According to ML-DFT (r2SCAN), CaPd4Al6 (P-6m2) has a ρ of 5.7 g/cc.

According to ML-DFT (r2SCAN), trigonal Al2LaTePO10 (#149) has a non-SOC r2SCAN band gap of 4.2 eV.